Crystal & Method & Remark & Ideal work of separation [J/m^2] \\
\hline
bilayer K2Hf(OH)6 & ML-r²SCAN+rVV10 & this method failed a lab check & 0.450 \\
bilayer AlGeTe3 & ML-r²SCAN+rVV10 & this method failed a lab check & 0.249 \\
Mn$_3$Te$_4$ bilayer & ML-r²SCAN+rVV10 & this method failed a lab check & 0.505 \\
bilayer ThNCl & ML-r²SCAN+rVV10 & this method failed a lab check & 0.422 \\